Approximate values from a learned model.

[ML-r²SCAN with HSE06 band edges] Rb3Y3ThTe8 (R-3m), Th on the Rb site (Th_Rb), at the allowed chemical potentials that minimize its formation energy (remark: further charges may be stable): formation energy with the Fermi level at midgap = -0.36 eV
[ML-HSE06] Pa3AlCu2Si (Amm2): estimated Eg = 0.00 eV
[ML-r²SCANh] VAsO4 (P6_3/mmc) (remark: without LO-TO splitting): top zone-centre optical mode = 913 cm^-1
[an ML model of the study of a defect (r²SCAN+rVV10, against HSE06's band edges, with one trapped carrier's self-interaction removed)] ordered CdTe0.75S0.25 (Pmn2_1), Ru incorporated on the Cd sublattice (Ru_Cd) (remark: further charges may be stable): ΔHf of the defect at EF = E_VBM + Eg/2 in its most favorable growth limit = 2.18 eV
[ML-r²SCAN+rVV10] GeS monolayer supported on Pt3Sn(111): unrelaxed work of separation W_sep = 1.75 J/m^2
[ML-r²SCAN+rVV10] amorphous B0.54Si0.46OxNy (N/(N+O) = 0.55) (remark: a learned potential made the glass): per-atom formation energy = -1.68 eV atom⁻¹
[ML-r²SCAN] TiMoAl2 (P4/mmm): estimated Eg = 0.00 eV
[ML-r²SCAN+rVV10] Pt3Sn(111)/LiCl(001) interface (remark: this method failed a lab check): ideal work of separation = 0.41 J/m^2
[ML-r²SCAN+rVV10] Na(110) on MgAl2O4(001) (spinel structure) (remark: this method failed a lab check): ideal work of separation = 0.39 J/m^2
[ML-r²SCAN] amorphous Al0.54Si0.23Ta0.16Ti0.07O1.81 (remark: a learned potential made the glass): ΔE_form = -3.04 eV atom⁻¹
[ML-r²SCAN] La3Zn2Pt2Ge4 (Immm): Drude plasma energy ħΩ_p = 2.96 eV
[ML-r²SCAN+rVV10] CBrF3 (Cmce), (001) surface: IP = 7.90 eV